Estimates for ideal, clean interfaces

bcc V(110)/tetragonal AgLaOS(001) interface
functional: ML-r2SCAN+rVV10
remark: this method failed a lab check: work of separation
work of separation: 2.6 J/m²

orthorhombic Pd7Se4(010)/hexagonal ScB2(11-20) interface
functional: ML-r2SCAN+rVV10
work of separation: 4 J/m²

monoclinic MoO2(100)/cubic YZn(111) interface
functional: ML-r2SCAN+rVV10
work of separation: 2.42 J/m²

orthorhombic SrBi2Ta2O9(100)/tetragonal Sr2TiO4(001) interface
functional: ML-r2SCAN+rVV10
work of separation: 1.47 J/m²